Estimates, from a fitted model

For each compound: ML-estimated band-gap energy [eV]; ML-estimated bulk modulus K [GPa]; ML-estimated heat of formation [eV/atom]; ML-estimated Debye temperature [K]
Rh3Ba10Cl3O13 1.90 60 -2.5 247
SbTeIr 0.64 139 -0.51 299
Zn0.99Ga0.01P0.02Se0.98 2.61 64 -0.8 277
Cs2KInCl2.45I3.55 [Fm-3m] 2.73 12.4 -1.6 115
Cs3Fe2P3S12 1.96 18.5 -0.9 192
Pr0.06Fe1.74Mg0.4Al0.8O4 2.03 179 -2.4 614
barium indium cobalt oxide Ba2InCo3O7 1.59 108 -2.0 336
Ni2ZnSiTe4 0.66 48.7 -0.32 200
Sm2Gd2In2CO11 4.57 140 -3.0 374
KYGe0.9Si0.1S4 3.22 28.8 -1.5 246
Li4.62Ga0.38TeO6 4.69 89 -2.1 570
iron rhodium molybdenum oxide FeRhMoO6 1.12 173 -1.6 449
PbS0.96Se0.04 0.43 53 -0.50 189
Na2Sc2GeSb2S9 1.90 38.7 -1.1 266
Cu2.06Zn1.02Ge0.5358Sn0.0342Si0.41Se4 1.55 69 -0.47 266
Al0.22Ga0.78Sb 0.95 57 -0.24 276
Sb1.98As1.02S2 1.01 37.8 -0.22 229
NaZn2B3O7 3.65 57 -2.4 434
lanthanum lutetium sulfide LaLuS3 2.27 77 -2.4 274
Sr2Dy2Se3O2 2.81 64 -2.8 237
YCu0.4Ag0.6Se6F2 1.40 33.1 -1.2 198
MoI2O 1.22 28.1 -0.9 159
AsSI2Cl6 2.41 9.3 -0.40 130
Li0.08Na0.92Se2As 1.73 21.2 -0.61 188
CsHg0.1Ge0.9I3 1.59 13.5 -0.9 121
PH9PtC3Br2 2.80 11.7 -0.21 185
K4(ZrS5)3 2.43 28.5 -1.3 258
Rb3Bi2Br8.28Cl0.72 2.50 14.1 -1.3 129
CH5N2PbAg3 2.16 28.5 0.07 189
praseodymium aluminum tungsten oxide Pr3AlWO9 3.63 152 -3.3 431
Sn3Ge2Ir12S25 1.31 125 -0.53 322
cerium thulium selenide CeTmSe3 1.10 71 -2.1 228